Rough figures, taken from calculations and perturbed at random.

Next is F as an interstitial at the interface of In0.5Ga0.5P on GaAs(001) (1.56×10¹⁴ per cm²), where approximate DFT-HSE06 puts the site-energy difference ΔE (In$_{0.5}$Ga$_{0.5}$P interior − GaAs interior) at about 0.0 eV.
Within the approximate DFT-HSE06 approximation, the site-energy difference ΔE (Al$_{0.25}$Ga$_{0.75}$N interior − GaN interior) for substitutional C on the N site at the Al$_{0.25}$Ga$_{0.75}$N/GaN(0001) interface (impurity sheet density 2.85×10¹⁴ cm⁻²) takes the value 0.32 eV.
In approximate DFT-r2SCAN, the impurity energy in bulk Si$_{0.5}$Ge$_{0.5}$ relative to bulk silicon associated with O_i at the Si$_{0.5}$Ge$_{0.5}$/Si(001) heterointerface (impurity sheet density 1.69×10¹⁴ cm⁻²) (remark: the alloy is an ordered stand-in) is about -0.1 eV.
The approximate DFT-r2SCAN number for the site-energy difference ΔE (In$_{0.5}$Al$_{0.5}$As interior − In$_{0.5}$Ga$_{0.5}$As interior) of substitutional Bi on the As site at the In$_{0.5}$Al$_{0.5}$As/In$_{0.5}$Ga$_{0.5}$As(001) interface (impurity sheet density 1.44×10¹⁴ cm⁻²) is about 0.14 eV.
The approximate DFT-r2SCAN result for the impurity energy in bulk Si$_{0.5}$Ge$_{0.5}$ relative to bulk germanium of In in place of Ge or Si at the interface of Si0.5Ge0.5 on Ge(001) (1.55×10¹⁴ per cm²) (remark: the alloy is an ordered stand-in) is about 0.2 eV.
Next is Ge on (001)-oriented Si$_{0.25}$Ge$_{0.75}$ with Tl occupying Ge or Si lattice sites at the interface (impurity sheet density 1.59×10¹⁴ cm⁻²) (remark: the alloy is an ordered stand-in), where approximate DFT-HSE06 puts the partition energy ΔE (in Ge − in Si$_{0.25}$Ge$_{0.75}$) at about -0.07 eV.
Within the approximate DFT-HSE06 approximation, the impurity energy in bulk Si$_{0.5}$Ge$_{0.5}$ relative to bulk silicon for a substitutional Ga impurity (Ge or Si site) at the Si$_{0.5}$Ge$_{0.5}$-on-Si(111) interface (impurity sheet density 1.95×10¹⁴ cm⁻²) (remark: the alloy is an ordered stand-in) takes the value about -0.4 eV.
Method: approximate DFT-HSE06; property: site-energy difference ΔE (In$_{0.5}$Ga$_{0.5}$As interior − InP interior); structure: N in place of As or P at the interface of In0.5Ga0.5As on InP(001) (1.43×10¹⁴ per cm²); value: about 0.1 eV.
The predicted site-energy difference ΔE (Al$_{0.25}$Ga$_{0.75}$N interior − GaN interior) for Cl as an interstitial at the interface of Al0.25Ga0.75N on GaN(0001) (2.85×10¹⁴ per cm²) (remark: a nearly equal site gives another shift), using approximate DFT-HSE06, is about -0.02 eV.
Note that the approximate DFT-HSE06 site-energy difference ΔE (In$_{0.25}$Ga$_{0.75}$N interior − GaN interior) for substitutional O on the N site at the In$_{0.25}$Ga$_{0.75}$N/GaN(0001) interface (impurity sheet density 2.85×10¹⁴ cm⁻²) is about -0.4 eV.
